Neural-network predictions for known or invented materials (not first-principles results).

ML-DFT-r2SCAN predicts that ZnAl2SnBr4 in P-42m has an electronic permittivity by r2SCAN of 4.73.

ML-r2SCAN+rVV10 predicts that the monoclinic C4H12N2O9SU(010) surface in C2/m has a surface energy of 0.30 J/m².

ML-r2SCAN+rVV10 gives C14H12N2O4S in P21 (remark: without LO-TO splitting) a top optical phonon of 3247 cm⁻¹.

ML-DFT-r2SCAN gives AlSiNi2Pt5 in P2/m a plasma frequency of 3.94 eV.

ML-DFT-r2SCAN predicts that Pb$_{4}$GeTe$_{5}$ in R-3m (temperature: 300) has a mean lattice thermal conductivity with one isotope of each element at 300 K by the Boltzmann equation in r2SCAN of 0.81 W/(m K).

ML-DFT-r2SCAN predicts that the a-HfO$_{2}$–largely disordered Pt$_{3}$Hf interface (remark: a learned potential made the glass) has a unrelaxed work of separation of 3.36 J/m².

ML-r2SCAN+rVV10 predicts that amorphous Ge8Se54Te38 (remark: a learned potential made the glass) has a density of 4.92 g/cm³.

ML-DFT-r2SCAN predicts that Zn4PSeSBr in P-1 has a bulk modulus of 49.7 GPa.

ML-DFT-r2SCAN gives ZrCuMg in P6$_{3}$/mmc a plasma frequency of 4.24 eV.

an ML model of a learned potential predicts that melt-quenched amorphous Mg$_{13.1}$Si$_{12.3}$Ta$_{12}$O$_{52.6}$N$_{10}$ has a density of 4.81 g/cm³.

ML-r2SCAN+rVV10 with HSE06 band edges predicts that an In antisite on the Ga site in ordered Ga$_{0.5}$In$_{0.5}$Sb in I-42d (in the growth environment that most promotes this defect) (remark: further charges may be stable) has a formation energy with Fermi level in mid gap of 0.03 eV.

ML-r2SCAN with HSE06 band edges gives a Si dopant on a Ga site in ordered CuGaTe$_{0.5}$S$_{1.5}$ in C2 (in the growth environment that most promotes this defect) (remark: further charges may be stable) a formation energy with Fermi level in mid gap of 0.73 eV.

ML-r2SCAN with HSE06 band edges gives F on Te's site in Zn4O3Te in P-43m (remark: further charges may be stable) a transition level above valence band (0/-1) of 1.32 eV.

ML-r2SCAN+rVV10 predicts that Ag(111) bonded to MgF$_{2}$(101) (remark: this method failed a lab check) has a work of separation of 0.44 J/m².

ML-HSE06 on a learned potential's paths predicts that Ca vacancy (V$_{Ca}$) diffusion in Ca$_{3}$Al$_{2}$O$_{6}$ in I4/mmm (ion charge: 2, path: the easiest) has a migration barrier of 0.98 eV.

ML-DFT-r2SCAN predicts that Ge$_{4}$Pd$_{3}$PtO$_{16}$ in Fmm2 has an electronic permittivity by r2SCAN of 8.1.

ML-DFT-r2SCAN predicts that the (010) surface plane of Fe$_{5}$Co in Cmmm has a work function of 4.82 eV.

ML-r2SCAN+rVV10 with HSE06 band edges gives Cu$_{3}$Au(111) bonded to rutile-structured TiO$_{2}$(101) an electron barrier of 0.44 eV.

ML-r2SCAN+rVV10 predicts that single-layer α-In$_{2}$Se$_{3}$ (tetrahedral In down) contacted by Co(0001) has a unrelaxed work of separation of 2.00 J/m².

ML-DFT-r2SCAN gives GaCaAl in Imma an energy of formation of -0.43 eV per atom.

ML-DFT-HSE06 predicts that Ba2PtAlO6 in R-3m has an estimated band gap of 0.04 eV.

ML-r2SCAN+rVV10 with HSE06 band edges predicts that P63/mmc Zr3Al3C5(0001) on I41/amd ThCl4(001) (remark: this method failed a lab check) has an electron barrier of 0.61 eV.

ML-DFT-HSE06 gives the (111) surface of Ni2GeO4 in Fd-3m (from the bulk band edges) an ionization potential of 5.31 eV.

ML-DFT-r2SCAN gives melt-quenched amorphous Si$_{18.9}$Sc$_{10.8}$Al$_{8.9}$O$_{49.1}$N$_{12.3}$ (remark: a learned potential made the glass) a formation energy of -2.76 eV/atom.

ML-DFT-r2SCAN gives Sb$_{3}$RuO$_{6}$ in C2/m an estimated band gap of 0.05 eV.

an ML model of the study of adsorption in HSE06 (starting from r2SCAN's structures) gives the (130) surface plane of HgY$_{2}$O$_{4}$ in Cmcm an adsorption energy of S by HSE06 of 0.48 eV.

ML-HSE06 + spin-orbit coupling predicts that an Al$_{0.125}$Ga$_{0.875}$As$_{0.625}$P$_{0.375}$/Ga$_{0.6875}$In$_{0.3125}$P heterostructure grown on GaAs(001) (remark: this method failed a lab check) has an electron barrier from the first layer into the second of 0.00 eV.

ML-DFT-r2SCAN gives molybdenum dissolved at low concentration in Mn in Pm-3n a heat of solution from its element of 0.28 eV.

ML-r2SCAN+rVV10 with HSE06 band edges predicts that Fe(110) on SnO2-ended BaSnO3(001) (cubic perovskite structure) has an electron barrier of -0.39 eV.

ML-DFT-HSE06 predicts that NASICON-type CsHf$_{2}$(PO$_{4}$)$_{3}$ has an estimated band gap of 7.13 eV.

ML-r2SCAN+rVV10 gives a rhombohedral RbLuSe$_{2}$(10-11)/cubic GaAs(110) junction (remark: this method failed a lab check) a work of separation of 0.32 J/m².

ML-DFT-r2SCAN gives Li$_{6}$Tl$_{3}$GeP$_{3}$S$_{13}$ in P-3m1 a mean lattice thermal conductivity with one isotope of each element at 300 K by the Boltzmann equation in r2SCAN of 0.48 W/(m K).